| Crystal | Method | Remark | Separation work [J/m²] |
|---|---|---|---|
| Au(111) on a Ga-ended 211 MAX-type Ti2GaC(0001) substrate | ML-r²SCAN+rVV10 | this method failed a lab check | 2.54 |
| Ba(110) on Mo2C(101) (ζ-Fe2N structure) | ML-r²SCAN+rVV10 | this method failed a lab check | 2.09 |
| Cu(001) on an ilmenite-type ZnTiO3(10−14) substrate | ML-r²SCAN+rVV10 | this method failed a lab check | 1.17 |
| Mo(110) on a β-NaFeO2-type LiGaO2(010) substrate | ML-r²SCAN+rVV10 | this method failed a lab check | 2.11 |
| Cu3Au(111) on BaO(001) (rock salt structure) | ML-r²SCAN+rVV10 | this method failed a lab check | 0.83 |
| Ag(111) on an antifluorite-type Na2O(110) substrate | ML-r²SCAN+rVV10 | this method failed a lab check | 0.87 |
| RuAl(110) on Na2O(111) (antifluorite structure) | ML-r²SCAN+rVV10 | this method failed a lab check | 0.61 |
| Pd(111) on a rhombohedral oxyfluoride-type YOF(0001) substrate | ML-r²SCAN+rVV10 | this method failed a lab check | 0.59 |
| Ni(111) on a ζ-Fe2N-type Mo2C(111) substrate | ML-r²SCAN+rVV10 | this method failed a lab check | 3.81 |
| Re(0001) on BaO(001) (rock salt structure) | ML-r²SCAN+rVV10 | this method failed a lab check | 1.03 |
| Ba(110) on VC(110) (rock salt structure) | ML-r²SCAN+rVV10 | this method failed a lab check | 2.52 |
| K(110) on a HfO2(110) (polar orthorhombic hafnia type) substrate | ML-r²SCAN+rVV10 | this method failed a lab check | 0.78 |
| Tl(0001) on Zr-ended CaZrO3(010) (orthorhombic perovskite structure) | ML-r²SCAN+rVV10 | this method failed a lab check | 0.61 |
| Ag(001) on a Ti-ended Mn5Si3-type Ti5Si3(0001) substrate | ML-r²SCAN+rVV10 | this method failed a lab check | 2.40 |
| Os(0001) on a SiC(110) (zinc blende type) substrate | ML-r²SCAN+rVV10 | this method failed a lab check | 4.00 |
| Rh(001) on a WC-ended ζ-Fe2N-type W2C(110) substrate | ML-r²SCAN+rVV10 | this method failed a lab check | 5.12 |
| In(101) on CaMoO4(112) (scheelite structure) | ML-r²SCAN+rVV10 | this method failed a lab check | 0.41 |
| Ga(010) on Hf-ended SrHfO3(101) (orthorhombic perovskite structure) | ML-r²SCAN+rVV10 | this method failed a lab check | 1.09 |
| Fe(110) on a bixbyite-type Sc2O3(110) substrate | ML-r²SCAN+rVV10 | this method failed a lab check | 1.54 |
| Pd(111) on a C40-type TaSi2(10−11) substrate | ML-r²SCAN+rVV10 | this method failed a lab check | 4.38 |
| Pb(111) on an olivine-type BeAl2O4(100) substrate | ML-r²SCAN+rVV10 | this method failed a lab check | 0.90 |
| W(110) on a scheelite-type CaMoO4(112) substrate | ML-r²SCAN+rVV10 | this method failed a lab check | 1.49 |
| Ru(0001) on a pseudobrookite-type Ta3N5(110) substrate | ML-r²SCAN+rVV10 | this method failed a lab check | 2.34 |
| Os(0001) on BaF2(110) (fluorite structure) | ML-r²SCAN+rVV10 | this method failed a lab check | 0.46 |